Meanwhile, the ML-estimated optical dielectric constant of Sb(PO2)3 is 3.29. Meanwhile, the ML-estimated optical dielectric constant of Sr3LuV2I7O27 is 3.64. Meanwhile, the ML-estimated optical dielectric constant of Zn0.88SFe0.12 is 5.3.